Values estimated by a neural network for real and hypothetical materials.

At the ML-DFT (r2SCAN) level, BaYPd2 (Pmmn, orthorhombic) shows a bulk modulus of 39.5 GPa.